Estimated by a model fitted to DFT

At the surrogate r²SCAN+rVV10 level, P6/mmm VB2(10-12) on I4/mmm In(110) shows a work of separation of 2.49 J/m². At the surrogate r²SCAN+rVV10 level, Tl(0001) on top of Si₂N₂O(010) (sinoite type) (remark: this method failed its lab check) shows a work of separation of 0.76 J/m². According to surrogate r²SCAN+rVV10, Y₂C₃(100) deposited on ZrS(001) has a work of separation of 1.34 J/m². At the surrogate r²SCAN+rVV10 level, tetragonal MoO₂(101) deposited on Pd₂Ge(11-21) shows a work of separation of 1.79 J/m².